Estimated by a model fitted to DFT

ML-predicted r2SCAN+rVV10 predicts that the Ba2SnO4(001) (I4/mmm)/RbGeI3(100) (Pm-3m) interface has a work of separation of 0.47 J m-2. ML-predicted r2SCAN+rVV10 predicts that the Cu(111) (Fm-3m)/BaAu2O4(110) (I4_1/a) interface (remark: this method failed a lab check: work of separation) has a work of separation of 1.99 J m-2. ML-predicted r2SCAN+rVV10 gives P63/mmc C(0001) on R-3m CaCN2(11-20) (remark: this method failed a lab check: work of separation) a work of separation of 0.33 J m-2. ML-predicted r2SCAN+rVV10 predicts that the Sr2Ru3O10(100) (C2/m)/BaPdS2(110) (Cmcm) interface (remark: this method failed a lab check: work of separation) has a work of separation of 1.25 J m-2.